Estimates from a network trained on simulations for materials that may not exist (not calculations).

CeMoF6 (Fm-3m), at 300 K by ML-r2SCAN+U => median free path (heat carriers) 9.3 nm